Output of a DFT surrogate for materials that may not exist

Cu2HfF8 in I222, (001) surface / ML-DFT (r2SCAN) / estimated gap at face: 1.8 eV